Machine-learning estimates, not calculations

{"formula": "alpha-GaN", "case": "complex of a Cl atom occupying a N site and Zr in place of one Ga atom", "xc": "surrogate HSE06", "binding energy (positive if they attract) (Cl_N(0) + Zr_Ga(+1) → Cl_N–Zr_Ga(+1)) [eV]": 0.24}
{"formula": "3C-SiC", "case": "Ge-on-Si substitution next to an interstitial Na atom", "xc": "estimated HSE06", "association energy for Ge_Si(0) + Na_i(+1) → Ge_Si–Na_i(+1) [eV]": 0.07}
{"formula": "alpha-quartz SiO2", "case": "single Si interstitial as a nearest neighbour of B occupying one Si site", "xc": "ML-HSE06", "binding energy when E_F lies at the valence band's top [eV]": 2.31}
{"formula": "2H-AlN", "case": "Fe_Al substitutional defect with a single Fe atom replacing Al as its nearest neighbour", "xc": "ML-estimated HSE06", "binding energy associated with Fe_Al(-1) + Fe_Al(0) → Fe_Al–Fe_Al(-1) [eV]": 0.28}
{"formula": "c-Si", "case": "Pd_Si-Si_i complex", "xc": "estimated HSE06", "charge-neutral pair binding energy [eV]": 2.47}
{"formula": "hexagonal GeO2", "case": "Zn_Ge-H_i complex", "xc": "estimated HSE06", "association energy for Zn_Ge(0) + H_i(+1) → Zn_Ge–H_i(+1) [eV]": 1.02}
{"formula": "m-HfO2", "case": "substitutional F impurity at the O site paired with an interstitial vanadium atom", "xc": "ML-HSE06", "binding energy (positive if they attract) (F_O(+1) + vanadium_i(0) → F_O–vanadium_i(+1)) [eV]": 0.09}
{"formula": "diamond-cubic Ge", "sg": "Fd-3m", "case": "In on Ge's site next to Si on Ge's site", "xc": "ML-estimated HSE06", "binding energy for In_Ge(-1) + Si_Ge(0) → In_Ge–Si_Ge(-1) [eV]": 0}
{"formula": "rutile TiO2", "case": "1NN complex of C occupying one Ti site with substitutional Si on the Ti site", "xc": "ML-predicted HSE06", "binding energy (positive if they attract) (C_Ti(+1) + Si_Ti(0) → C_Ti–Si_Ti(+1)) [eV]": 0.43}
{"formula": "rutile SnO2", "case": "La on Sn's site next to interstitial K", "xc": "ML-predicted HSE06", "binding energy (Fermi level at the valence band's top) [eV]": 0.05}
{"formula": "CuAu-I ordered InGaAs2", "case": "single Sr atom replacing Ga and the Be_i defect on neighbouring sites, an ordered alloy", "xc": "estimated HSE06", "pair binding energy for a Fermi level at the valence band's top [eV]": 0.89}
{"formula": "β-Ga2O3", "sg": "C2/m", "case": "Fe on Ga's site next to Fe on Ga's site", "xc": "estimated HSE06", "energy gain upon Fe_Ga(-1) + Fe_Ga(0) → Fe_Ga–Fe_Ga(-1) [eV]": 0.06}